crystal  symmetry  system  method  remark  result
Sm₃NbO₄S₃  Pna2₁  -  ML-r2SCAN+U  4f levels left out  predicted energy band gap 2.55 eV
Cr (chromium)  Fm3̄m  Bi as a dilute alloying solute  ML-r²SCAN  -  ΔH_sol (elemental solute reference) 2.79 eV
SrLa2O4  P1  -  ML-r²SCAN  -  effective mass of electrons 0.97 m0
Al(001) on Li2SiO3(100) (lithium metasilicate structure)  -  -  ML-r2SCAN+rVV10 with HSE06 band edges  -  φBn 2.75 eV
MnTi/a-HfO₂ interface  -  -  ML-r²SCAN  a learned potential made the glass; this method failed a lab check  EWF 3.58 eV
Nd2MgRuO6  Fm-3m  -  ML-r²SCAN  -  effective mass of electrons 2.9 m0
SnOF₂  Pca2₁  hydrogen in an interstitial position (Hᵢ)  ML-HSE  further charges may be stable  (+/0) donor level above the valence band 3.72 eV
C₁₀H₈CaN₆O₄S₂  P1̄  -  ML-r2SCAN+rVV10  -  modulus of rigidity (G) 8.3 GPa
BiSc₀.₅Lu₀.₅O₃/Sr₀.₅Ca₀.₅TiO₃ heterojunction, coherently strained to (001)-oriented KTaO₃  -  -  an ML model of a dielectric-dependent hybrid with spin–orbit coupling  this method failed a lab check  ΔEv (BiSc₀.₅Lu₀.₅O₃ relative to Sr₀.₅Ca₀.₅TiO₃) 0.75 eV
TiNi₃Pt₁₂Pb (121)  Pmm2  -  ML-r²SCAN  -  electron work function 5.09 eV
a-In₀.₆Sc₀.₄O₁.₅ on single-layer MoS₂  -  -  ML-r2SCAN with hybrid band edges  a learned potential made the glass; this method failed a lab check  conduction band offset (In₀.₆Sc₀.₄O₁.₅ relative to MoS₂) 0.47 eV
bilayer CaAgP2Se6  -  -  ML-r2SCAN+rVV10  this method failed a lab check  separation work 0.255 J m⁻²
layered hexagonal MgMoN₂(101̄2)/monoclinic Ta₂O₅(100) interface  -  -  ML-r2SCAN+rVV10  this method failed a lab check  interface separation energy 1.69 J m⁻²
ordered Si₀.₅Sn₀.₅  P6₃/mmc  -  ML-r²SCAN  -  ρ(300 K) 18.8 μΩ cm
Bi(0001)–Zr-terminated orthorhombic perovskite-type SrZrO₃(101) interface  -  -  ML-r2SCAN+rVV10  this method failed a lab check  work of interfacial separation per unit area 0.43 J m⁻²
ScW6N8  Fm-3m  -  ML-r²SCAN  -  ρ(300 K) 82 μΩ cm